Machine-learning estimates for possibly hypothetical materials (not first-principles results):

CoZnYLa (#123) was studied in ML-DFT-r2SCAN, where its phonon-limited resistivity at 300 K equals 38.9 μΩ cm.

rhodium in ruthenium at 800 K was studied in ML-DFT-r2SCAN, where its free energy of segregation to grain boundaries equals -0.18 eV.

Within ML-r2SCAN+rVV10, CdSbSe₂Cl (#1) (for T = 300 K) is found to have an isotopically pure lattice thermal conductivity of 0.75 W/(m K).

PdLaCaSi₃ (#69) was studied in ML-DFT-r2SCAN, where its plasma frequency equals 2.00 eV.